| Formula | Space group | Functional | Conduction-band effective mass parallel to the ab plane [m_e] |
|---|---|---|---|
| Cd2TeSe | P3m1 | ML-r²SCAN+rVV10 | 0.102 |
| Tl<sub>2</sub>Fr<sub>2</sub>TeSe<sub>3</sub>O<sub>16</sub> | R-3 | ML-r²SCAN | 0.61 |